ML estimates for known or invented materials (not simulated directly)

Compound; Method; Remark; Density [g/cm³]
a-Zr0.69Ti0.19Nb0.12O2.06; ML-r²SCAN+rVV10; a learned potential made the glass; 5.2